According to ML-r2SCAN meta-GGA, CdNiPdGa in F-43m has a G of 24.6 GPa.
According to ML-r2SCAN+U, MnGeBO5 in Pnnm (remark: without LO-TO splitting) has a maximum zone-center phonon frequency (no LO-TO splitting) of 1195 1/cm.
According to ML-r2SCAN with HSE06's shift, amorphous Mg36P4Se60 (remark: a learned potential made the glass; this method failed a lab check) has an estimated Tauc-plot optical bandgap of 2.63 eV.
At the ML-r2SCAN meta-GGA level, K10Hf5Fe6Cu4Te20 in C222 shows a B_0 of 27.4 GPa.
At the ML-r2SCAN with hybrid band edges level, the Zn0.6Ho0.4O1.2/4H-SiC heterojunction (remark: a learned potential made the glass; this method failed a lab check; 4f levels left out) shows a conduction band offset (Zn0.6Ho0.4O1.2 relative to 4H-SiC) of -1.12 eV.
According to ML-HSE06 hybrid DFT, Ca3Mg3V4H4O18 in P1 has a clamped-ion dielectric permittivity ε(∞) of 3.15.
At the ML-r2SCAN meta-GGA level, Si(001) covered by Hf5Si3, with Sb segregation shows an interface energy of 1.08 J/m2.
At the ML-r2SCAN+rVV10 level, P-3m1 La2O3(0001) on I41/a BaWO4(101) (remark: this method failed a lab check) shows a work of interfacial separation of 0.65 J/m2.